These calculated values have been blurred a little, so none is exact.

Approximate HSE06 predicts the energy of segregation to the interface from within GaN for Sc in place of Ga or In at the interface of In0.25Ga0.75N on GaN(0001) (2.85×10¹⁴ per cm²) (remark: a nearly equal site gives another shift) to be about -0.07 eV.
The approximate r²SCAN functional places the interfacial segregation energy (Si bulk reference) for a substitutional Be impurity (Ge or Si site) at the Ge-on-Si(001) interface (sheet concentration of 0.84×10¹⁴ atoms/cm²) at -1.20 eV.
We report the approximate r²SCAN energy of segregation to the interface from within In₀.₅Al₀.₅P for substitutional Be on the Al, Ga or In site at the In₀.₅Al₀.₅P/In₀.₅Ga₀.₅P(001) heterointerface (sheet concentration of 1.55×10¹⁴ atoms/cm²) as -0.1 eV.
For a system consisting of the In₀.₅Al₀.₅As/In₀.₅Ga₀.₅As(001) heterojunction with an interfacial Cl interstitial (sheet concentration of 1.44×10¹⁴ atoms/cm²), the approximate r²SCAN energy of segregation to the interface from within In₀.₅Ga₀.₅As is -0.2 eV.
Approximate r²SCAN interfacial segregation energy (Si bulk reference) for the Si/Si₀.₇₅Ge₀.₂₅(001) heterostructure with Tl replacing an interfacial Ge or Si atom (sheet concentration of 0.83×10¹⁴ atoms/cm²) (remark: the alloy is an ordered stand-in): 0.0 eV.
The value we adopt for the approximate HSE06 interfacial segregation energy (Ge bulk reference) of Mg in place of Ge or Si at the interface of Si0.5Ge0.5 on Ge(001) (1.55×10¹⁴ per cm²) (remark: the alloy is an ordered stand-in) is 0.03 eV.
In this work, the interfacial segregation energy (Ge bulk reference) for Se substituting for Ge or Si at the interface of Ge grown on Si₀.₂₅Ge₀.₇₅(001) (sheet concentration of 1.59×10¹⁴ atoms/cm²) (remark: the alloy is an ordered stand-in) at the approximate HSE06 level is -0.10 eV.
The approximate r²SCAN result for the interfacial segregation energy (Si bulk reference) of the Cl interstitial at the interface between Ge and the Si(110) substrate (sheet concentration of 0.8×10¹⁴ atoms/cm²) (remark: another sort of site lies lower) is -0.26 eV.
What does approximate HSE06 give for the energy of segregation to the interface from within Si₀.₅Ge₀.₅ of a substitutional S impurity (Ge or Si site) at the Si₀.₅Ge₀.₅-on-Si(110) interface (sheet concentration of 1.19×10¹⁴ atoms/cm²) (remark: the alloy is an ordered stand-in)? about 0.02 eV.
In the case of interstitial hydrogen at the interface of germanium grown on (001)-oriented Si₀.₂₅Ge₀.₇₅ (sheet concentration of 1.59×10¹⁴ atoms/cm²) (remark: the alloy is an ordered stand-in), the energy of segregation to the interface from within Si₀.₂₅Ge₀.₇₅ from approximate HSE06 is about 0.10 eV.
Within the approximate r²SCAN approximation, the interfacial segregation energy (Ge bulk reference) for interstitial sodium at the interface of germanium grown on (001)-oriented Si₀.₂₅Ge₀.₇₅ (sheet concentration of 0.79×10¹⁴ atoms/cm²) (remark: the alloy is an ordered stand-in) takes the value about 0.03 eV.
